Estimates, from a fitted model

For each compound: ML-estimated Debye characteristic temperature [K]; ML-estimated Young's modulus [GPa]; ML-estimated formation enthalpy [eV/atom]; ML-estimated thermal conductivity [W/(m K)]; ML-estimated maximum zone-centre phonon frequency [cm⁻¹]
TbCsSe4 | 184 41.4 -1.35 0.85 250
MnV3Se6 | 250 79 -0.88 2.37 310
NiSrSe2 | 242 59 -1.21 1.46 250
Fe5Pd | 389 185 -0.01 58 300
SrKAs | 220 36.7 -0.94 1.54 160
Ta2V3.27Si0.73 | 385 257 -0.29 11.8 420
MnInRh2 | 287 166 -0.50 28.2 220
Zr2Dy2O7 | 517 232 -3.83 1.94 780
Ba4GeBi4S12 | 209 51 -1.18 0.53 370
CsCSO | 142 15.5 -1.16 0.93 1800
CsRb2AuN2 | 137 23.7 -0.28 0.91 930
orthorhombic Bi3AlS (space group Cmmm) | 123 28.8 -0.26 2.11 330
GdPt0.1Zn1.9 | 258 96 -0.47 11.3 190
BaTiAs2O8 | 386 97 -2.32 2.34 970
Lu2O3Fe1.8Ga0.2S2 | 315 132 -2.34 2.79 600
BIr3Nd | 251 171 -0.62 15.4 470